Surrogate-model predictions

## alpha-alumina in R-3c, no. 167, Zn_{Al}–P_{O} complex
ML-DFT-HSE06 results
remark: shallow levels aren't counted
charge-state transition level (1−/2−) referenced to the VBM: 4.29 eV

## HfO2 in Pca21, Al on Hf's site next to interstitial Cu
estimated DFT-HSE06 results
remark: shallow levels aren't counted
charge-state transition level (2−/4−) referenced to the VBM: 6.03 eV